Machine-learning estimates, not calculations

ML-predicted r2SCAN+rVV10 gives zinc chromite (111) with a Cu3AsS4(110) overlayer a separation work of 0.9 J/m^2.

ML-predicted r2SCAN+rVV10 predicts that iron platinum (101) with a La2BiO2(103) overlayer has a separation work of 1.61 J/m^2.

ML-predicted r2SCAN+rVV10 gives BaAg5(10-10) with a Pt6Si5(001) overlayer a separation work of 2 J/m^2.

ML-predicted r2SCAN+rVV10 gives Fm-3m Al(111) on Fd-3m Bi2Ir2O7(111) a separation work of 3.44 J/m^2.

ML-predicted r2SCAN+rVV10 gives Fm-3m Pt(100) on I4/m Ta4N5(001) a separation work of 3.45 J/m^2.

ML-predicted r2SCAN+rVV10 predicts that thallium indium disulfide (0001) with an Ag2ZnSiS4(010) overlayer has a separation work of 0.35 J/m^2.

ML-predicted r2SCAN+rVV10 predicts that Fm-3m Li2O(111) on F-43m AlSb(100) has a separation work of 0.5 J/m^2.

ML-predicted r2SCAN+rVV10 gives P4/mmm NbIr(110) on P63/mmc VP(10-10) a separation work of 4.25 J/m^2.

ML-predicted r2SCAN+rVV10 predicts that Nb2AlC(0001) with a ZrW2(111) overlayer has a separation work of 6.39 J/m^2.

ML-predicted r2SCAN+rVV10 gives lead fluoride (111) with an InSiTe3(0001) overlayer a separation work of 0.33 J/m^2.

ML-predicted r2SCAN+rVV10 predicts that MgB9N(0001) with an YMg(110) overlayer (remark: this method failed a lab check: work of separation) has a separation work of 2.04 J/m^2.

ML-predicted r2SCAN+rVV10 gives Fd-3m LaRu2(110) on Pna21 CdP2(100) (remark: this method failed a lab check: work of separation) a separation work of 1.96 J/m^2.

ML-predicted r2SCAN+rVV10 gives Nb3Au(100) with an iridium(111) overlayer a separation work of 5.18 J/m^2.

ML-predicted r2SCAN+rVV10 gives zirconium dodecaboride (111) with a gold(111) overlayer a separation work of 2.89 J/m^2.

ML-predicted r2SCAN+rVV10 predicts that I4/mmm Y2BiO2(001) on I-42m Cu2ZnGeS4(110) (remark: this method failed a lab check: work of separation) has a separation work of 2.33 J/m^2.

ML-predicted r2SCAN+rVV10 predicts that nickel antimonide (0001) with a platinum diselenide (0001) overlayer has a separation work of 2.08 J/m^2.

ML-predicted r2SCAN+rVV10 predicts that Y3GaO6(110) with a tantalum monoboride (111) overlayer (remark: this method failed a lab check: work of separation) has a separation work of 1.75 J/m^2.

ML-predicted r2SCAN+rVV10 gives neodymium scandate (100) with a magnesium(0001) overlayer (remark: this method failed a lab check: work of separation) a separation work of 1.04 J/m^2.

ML-predicted r2SCAN+rVV10 gives cobalt aluminide (110)/lithium carbonate (001) (remark: this method failed a lab check: a work of adhesion's change between two substrates) an ideal work of separation (W_sep) of 0.37 J/m^2.

ML-predicted r2SCAN+rVV10 gives strontium sulfide (100) with an yttrium sesquicarbide (100) overlayer (remark: this method failed a lab check: work of separation) a separation work of 0.78 J/m^2.

ML-predicted r2SCAN+rVV10 gives arsenic pentoxide (100) with an iron rhodium (110) overlayer (remark: this method failed a lab check: work of separation) a separation work of 2.8 J/m^2.

ML-predicted r2SCAN+rVV10 gives rubidium oxide (111) with a magnesium chloride (0001) overlayer a separation work of 0.23 J/m^2.

ML-predicted r2SCAN+rVV10 predicts that strontium stannate (001) with a strontium pyroniobate (010) overlayer has a separation work of 1.18 J/m^2.

ML-predicted r2SCAN+rVV10 predicts that I4/mmm In(101) on P63/mmc Re(10-10) has a separation work of 2.98 J/m^2.